# ML estimates for materials that may not exist (not first-principles results)

ML-DFT-HSE06 predicts that a (01-11)-oriented surface of Mg2CdS3 (P-3m1) (from the bulk band edges) has an ionization potential (IP) of 5.88 eV.
ML-DFT-HSE06 predicts that Sr2NbS4 (Pnn2) has an estimated VBM–CBM gap of 0.93 eV.
ML-DFT-r2SCAN predicts that amorphous SiO2/HfO2 with an oxide layer of 50% Ba and 50% Be (remark: a learned potential made the glass; this method failed a lab check; the HfO2 is largely crystalline) has a threshold voltage shift of -0.830 V.
ML-DFT-r2SCAN predicts that Hf6TeO14 (Pc) has an enthalpy of formation of -3.38 eV atom⁻¹.
ML-HSE06 on a learned potential's paths gives Mg migration by the vacancy mechanism in Mg3BeS4 (I-42m) (charge: 2, path: the easiest) an E_mig of 0.71 eV.
ML-DFT-r2SCAN gives K4Al16Ir9Rh3 (P-43m) an enthalpy of formation of -0.72 eV atom⁻¹.
ML-DFT-r2SCAN gives crystalline Ir3Ag in contact with a-Al2O3, interfacial oxygen 7 nm⁻² (remark: a learned potential made the glass; this method failed a lab check) a gate electrode EWF of 6.33 eV.
ML-r²SCAN+rVV10 gives tetragonal AgAlS2(110) covered by cubic Rh(110) (remark: this method failed a lab check) a work of separation of 2.32 J/m2.